| Formula | Space group | Functional | Highest polar LO phonon frequency [1/cm] |
|---|---|---|---|
| SrLaCoSnO6 | P1 | ML-r²SCAN+U and HSE06 | 709 |
| (H3O)2HfF6 | C2/c | ML-r²SCAN and r²SCAN+rVV10 | 3256 |
| triclinic Na₂Mo₂O₇ (sodium dimolybdate) | P1̄, #2 | ML-DFT (r2SCAN) | 990 |
| tetragonal Ag₈In₂₁Al₃P₁₆S₁₆ | P4̄m2, #115 | ML-r²SCAN+rVV10 and r²SCAN | 439 |
| monoclinic Zn₄U₄Ca₄Se₅S₁₅ | P2, #3 | ML-DFT (r2SCAN) | 384 |
| Y2Ni2O7 | Fd-3m | ML-PBEsol+U | 645 |
| orthorhombic Mo₂InFeNi₂O₈ | P2₁2₁2₁, #19 | ML-r²SCAN+U and HSE06 | 726 |
| tetragonal NpNa₄O₅ | I4/m, #87 | ML-r²SCAN and HSE06 | 688 |
| monoclinic AlAgGe₂O₆ | C2/c, #15 | ML-r²SCAN+U and HSE06 | 998 |
| triclinic In₃SbS₃ | P1, #1 | ML-r²SCAN and r²SCAN+rVV10 | 329 |
| SrIn2Te2Se2 | R-3 | ML-r²SCAN+rVV10 and r²SCAN | 224 |
| trigonal Sr₂SiSe₂ | P3m1, #156 | ML-r²SCAN and r²SCAN+rVV10 | 377 |